# Values estimated by a neural network for materials that may not exist

Mg4NaC7O8 (space group P3)
functional: ML-r²SCAN+rVV10
formation enthalpy: -1.66 eV atom⁻¹

CoCdTi4SrBaO12 (space group Pc)
functional: ML-r²SCAN+U
formation enthalpy: -3.01 eV atom⁻¹

Tl2Ag (space group P6_3/mmc)
functional: ML-r²SCAN+rVV10
formation enthalpy: 0.07 eV atom⁻¹

BiCuSrAs (space group P4/nmm)
functional: ML-r²SCAN+rVV10
formation enthalpy: -0.62 eV atom⁻¹